| formula | symmetry | system | theory | remark | result |
|---|---|---|---|---|---|
| tetragonal K₃Li₂GaMo₄O₁₆ | I4̄2d | - | ML-r2SCAN meta-GGA | without LO-TO splitting | top zone-centre optical mode 972 cm⁻¹ |
| tetragonal PbGe₄Si₃ | I4̄2m | - | ML-r2SCAN+rVV10 | - | average electron effective mass 0.236 m0 |
| monoclinic Li₃Zn₂SbO₆ | C2/m | missing Li atom, growth conditions giving the lowest defect formation energy | ML-r2SCAN with HSE06 band edges | further charges may be stable | defect formation enthalpy with the Fermi energy at midgap 0.46 eV |
| Mg(N3)2·2H2O | P21/c | - | ML-r2SCAN+rVV10 | - | modulus of elasticity in shear 18.2 GPa |
| K₀.₅Ag₀.₅Nb₀.₇₅Sb₀.₂₅O₃/SrZr₀.₂₅Ti₀.₇₅O₃ interface (substrate: BaSnO₃(001)) | - | - | an ML model of a dielectric-dependent hybrid with spin–orbit coupling | this method failed a lab check | conduction band offset E_c(SrZr₀.₂₅Ti₀.₇₅O₃) − E_c(K₀.₅Ag₀.₅Nb₀.₇₅Sb₀.₂₅O₃) 0.59 eV |
| orthorhombic TiMoN₂ | Cmc2₁ | - | ML-r2SCAN meta-GGA | - | predicted VBM–CBM gap 0.00 eV |
| monoclinic SrLuAgS₃ | C2/m | - | ML-DD-r2SCANH with spin-orbit coupling | - | predicted VBM–CBM gap 2.09 eV |
| tetragonal NdGeC₆ | P4/m | - | ML-GGA-PBEsol | - | K_0 93 GPa |
| hexagonal Ra₂ZnGa₄Se₉ | P6₃mc | - | ML-r2SCAN+rVV10 | - | K_0 37.9 GPa |
| orthorhombic Sc₆Co₁₈Ge₁₁ | Immm | - | ML-r2SCAN, quasi-harmonic to first order | - | direction-averaged linear expansion coefficient α_L(300 K) computed with the r2SCAN functional 11.3 10⁻⁶/K |
| CoAl(110)/zircon-type YVO₄(100) | - | - | ML-r2SCAN+rVV10 with HSE06 band edges | - | barrier height Φ_Bn 0.39 eV |
| orthorhombic POCl | Pna2₁ | - | ML-r2SCAN+rVV10 | - | average electron effective mass 1.64 m0 |
| PdBi₂/AlN(0001̄) interface | - | - | ML-r2SCAN with HSE06 band edges | this method failed a lab check | barrier height Φ_Bn 3.45 eV |
| TiN(110) contact to monolayer MoSe₂ | - | - | ML-r2SCAN+rVV10 with HSE06 band edges | this method failed a lab check | barrier height Φ_Bn 0.42 eV |
| monoclinic LiGa₄VO₈ | C2/m | 300 K | ML-r2SCAN+U | - | isotope-pure lattice thermal conductivity (LTC) 17.6 W/m-K |
| W₂B/ZnS(110) interface | - | - | ML-r2SCAN meta-GGA | - | γ_int 2.09 J m⁻² |
| GeO₂(101̄0) [P3₁21]/Ti₃AlC(100) [Pm3̄m] interface, fit 3 | - | - | ML-r2SCAN+rVV10 | this method failed a lab check | ideal work of separation (W_sep) 3.74 J m⁻² |
| amorphous Ge15Hf17Te68 | - | - | ML-r2SCAN with HSE06's shift | a learned potential made the glass; this method failed a lab check | predicted E_g (Tauc) 0.87 eV |
| Cd(0001)/GeO₂(110) (rutile type) | - | - | ML-r2SCAN+rVV10 | this method failed a lab check | separation work 0.87 J m⁻² |
| tetragonal Sc₄FeNb | P4/mmm | - | ML-r2SCAN meta-GGA | - | K_0 69 GPa |
| amorphous Te54B22Sc11Fe13 | - | - | ML-r2SCAN meta-GGA | a learned potential made the glass | formation energy per atom (E_form) -0.19 eV per atom |
| MnSc2Se4 | Fd-3m | - | ML-r2SCAN meta-GGA | - | K_0 65 GPa |
| cubic Fr₃Sb | Fm3̄m | missing Sb atom | ML-DD-RSH-CAM | further charges may be stable | (1+/0) defect level above the top of the valence band 1.17 eV |
| Ir(111)/sinoite-type Si₂N₂O(110) | - | - | ML-r2SCAN+rVV10 with HSE06 band edges | - | barrier height Φ_Bn 4.56 eV |
| monoclinic Nb₃In₂₇Ag₁₂Rh₂ | C2 | - | ML-r2SCAN+rVV10 | - | K_0 80 GPa |
| hexagonal B | P6₃/mmc | substitutional Ga | ML-HSE06 hybrid DFT | further charges may be stable | (0/1-) defect level above the top of the valence band 1.58 eV |
| orthorhombic Y₂₂As₃Ru₄Se₉ | Cmm2 | - | ML-r2SCAN+rVV10 | - | modulus of elasticity in shear 41.1 GPa |
| NbAu2 on AlN(0001) | - | - | ML-r2SCAN with HSE06 band edges | this method failed a lab check | barrier height Φ_Bn 2.49 eV |
| triclinic ZnCoP₂O₇ | P1̄ | - | ML-r2SCAN+U | - | predicted VBM–CBM gap 3.79 eV |
| BaZn2As2 | P-3m1 | - | ML-r2SCAN meta-GGA | - | electronic contribution to the dielectric constant from r2SCAN 11.9 |
| ScGeON glass (25.6 at.% Sc, 12.6 at.% Ge, 58.1 at.% O and 3.7 at.% N) | - | - | an ML model of a learned potential | - | mass density (ρ) 3.91 g cm⁻³ |
| VCr2B2 | P4/mbm | - | ML-r2SCAN meta-GGA | without LO-TO splitting | top zone-centre optical mode 752 cm⁻¹ |